Surrogate-model predictions for materials that may not exist (not simulated directly)

P-3m1 Ho2O2Se(0001) on Pmn21 Cu2ZnSiS4(010); ML-r²SCAN+rVV10 with HSE06 band edges (remark: 4f levels left out); valence band lineup (film measured from the substrate) 0.4 eV
hexagonal LaBr3(10-10) on a tetragonal CdGeAs2(110) substrate; ML-r²SCAN+rVV10 with HSE06 band edges; valence band lineup (film measured from the substrate) -2.5 eV
C-type Lu2O3(110) on a cubic BaSnO3(110) substrate; ML-r²SCAN+rVV10 with HSE06 band edges; valence band lineup (film measured from the substrate) 0.6 eV
tetragonal AgIn5Se8(001) on an orthorhombic CdP2(100) substrate; ML-r²SCAN+rVV10 with HSE06 band edges; valence band lineup (film measured from the substrate) -0.9 eV
trigonal HfS2(0001) on a rhombohedral BaTiF6(01-12) substrate; ML-r²SCAN+rVV10 with HSE06 band edges; valence band lineup (film measured from the substrate) 3.7 eV
trigonal Li2ZrF6(10-10) on a hexagonal MoS2(0001) substrate; ML-r²SCAN+rVV10 with HSE06 band edges; valence band lineup (film measured from the substrate) -4.8 eV
tetragonal RbAgO(110) on a cubic CuI(110) substrate; ML-r²SCAN+rVV10 with HSE06 band edges; valence band lineup (film measured from the substrate) 0.1 eV
Fm-3m KF(100) on F-43m AlAs(110); ML-r²SCAN+rVV10 with HSE06 band edges; valence band lineup (film measured from the substrate) -4.0 eV
rhombohedral CaSnF6(01-12) on an orthorhombic BaMgF4(010) substrate; ML-r²SCAN+rVV10 with HSE06 band edges; valence band lineup (film measured from the substrate) -0.8 eV
tetragonal CuInS2(110) on a cubic LuNiSb(110) substrate; ML-r²SCAN+rVV10 with HSE06 band edges; valence band lineup (film measured from the substrate) -0.9 eV
orthorhombic Zn2SnO4(001) [spinel (100)] on a cubic BAs(110) substrate; ML-r²SCAN+rVV10 with HSE06 band edges; valence band lineup (film measured from the substrate) -2.5 eV
hexagonal MoS2(0001) on a cubic SiC2N4(100) substrate, lattice match 4; ML-r²SCAN+rVV10 with HSE06 band edges; valence band lineup (film measured from the substrate) 1.8 eV
cubic PtP2(100) on a tetragonal AgAuF4(100) substrate; ML-r²SCAN+rVV10 with HSE06 band edges; valence band lineup (film measured from the substrate) 0.7 eV
cubic BaS(100) on a monoclinic TaON(111) substrate; ML-r²SCAN+rVV10 with HSE06 band edges; valence band lineup (film measured from the substrate) 1.2 eV
trigonal MgBr2(0001) on a tetragonal AgAlSe2(101) substrate; ML-r²SCAN+rVV10 with HSE06 band edges; valence band lineup (film measured from the substrate) -1.9 eV
trigonal CaI2(0001) on a trigonal Mg4Ta2O9(0001) substrate; ML-r²SCAN+rVV10 with HSE06 band edges; valence band lineup (film measured from the substrate) -0.6 eV
antifluorite K2S(110) on a rhombohedral NiCl2(0001) substrate; ML-r²SCAN+rVV10 with HSE06 band edges; valence band lineup (film measured from the substrate) 2.5 eV
cubic BaSe(100) on a rhombohedral CsICl2(12-32) substrate; ML-r²SCAN+rVV10 with HSE06 band edges; valence band lineup (film measured from the substrate) 2.0 eV
P-3m1 SrZn2As2(0001) on Fm-3m NaBr(100); ML-r²SCAN+rVV10 with HSE06 band edges; valence band lineup (film measured from the substrate) 3.0 eV
tetragonal BaTiO3(100) on an orthorhombic La3TaO7(001) substrate; ML-r²SCAN+rVV10 with HSE06 band edges; valence band lineup (film measured from the substrate) -0.2 eV
orthorhombic BaI2(001) on a cubic LiCl(100) substrate; ML-r²SCAN+rVV10 with HSE06 band edges; valence band lineup (film measured from the substrate) 2.1 eV
yellow TlI(010) on a hexagonal Li3As(0001) substrate; ML-r²SCAN+rVV10 with HSE06 band edges; valence band lineup (film measured from the substrate) -1.6 eV
cubic PbS(100) on a cubic Ge(110) substrate; ML-r²SCAN+rVV10 with HSE06 band edges; valence band lineup (film measured from the substrate) -0.5 eV
cubic NaBr(110) on a C-type Lu2O3(110) substrate; ML-r²SCAN+rVV10 with HSE06 band edges; valence band lineup (film measured from the substrate) -0.3 eV
tetragonal Ca2ZnN2(001) on a hexagonal WSe2(0001) substrate; ML-r²SCAN+rVV10 with HSE06 band edges; valence band lineup (film measured from the substrate) 0.8 eV
trigonal BaMg2P2(0001) on a tetragonal SnO2(110) substrate; ML-r²SCAN+rVV10 with HSE06 band edges; valence band lineup (film measured from the substrate) 2.9 eV
chalcopyrite MgGeAs2(100) on a cubic antiperovskite K3OI(100) substrate; ML-r²SCAN+rVV10 with HSE06 band edges; valence band lineup (film measured from the substrate) 1.1 eV
cubic Mg3NF3(100) on a cubic PbS(100) substrate; ML-r²SCAN+rVV10 with HSE06 band edges; valence band lineup (film measured from the substrate) -2.1 eV
Fd-3m Ge(110) on P63mc PbI2(0001) [4H polytype]; ML-r²SCAN+rVV10 with HSE06 band edges; valence band lineup (film measured from the substrate) 2.1 eV
cubic KZnF3(110) on an orthorhombic Bi2S3(100) substrate; ML-r²SCAN+rVV10 with HSE06 band edges; valence band lineup (film measured from the substrate) -2.5 eV
trigonal CaMg2N2(0001) on an orthorhombic LiC(011) substrate; ML-r²SCAN+rVV10 with HSE06 band edges; valence band lineup (film measured from the substrate) 2.7 eV
tetragonal BiOCl(001) on a monoclinic As2Te3(201) substrate; ML-r²SCAN+rVV10 with HSE06 band edges; valence band lineup (film measured from the substrate) -3.2 eV